Surrogate-model predictions

Formula; System; Functional; Remark; Location of ε(+4/+3) above the valence band edge [eV]
3C-SiC; germanium in place of one silicon atom next to ruthenium at a carbon site; estimated HSE06; shallow levels aren't counted; 0.49